Neural-network predictions for known or invented materials (not calculations):

Calculations on Cd5P2I4 (Pm) with ML-r2SCAN+rVV10 yield an estimated bandgap of 1.58 eV.
Calculations on Hf3Sc6Na2N6 (P6_3/mmc) with ML-r2SCAN+rVV10 yield an estimated bandgap of 0.00 eV.
Calculations on SnGa3Mg2La2 (Cmmm) with ML-r²SCAN yield an estimated bandgap of 0.00 eV.
With ML-r²SCAN, we obtain for Hf7Zn3AgPt (R3m) an estimated bandgap of 0.00 eV.
With ML-r²SCAN, we obtain for Zn2Rh2La3Si4 (Immm) an estimated bandgap of 0.00 eV.
With ML-r²SCAN, we obtain for Ir2Nb2Pr (I4/mmm) (remark: 4f levels left out) an estimated bandgap of 0.00 eV.
With ML-r²SCAN, we obtain for Zr3Hf3Y6C3N10 (P3m1) an estimated bandgap of 0.00 eV.
With ML-r²SCAN, we obtain for FeTiPbO6 (P2/m) an estimated bandgap of 0.44 eV.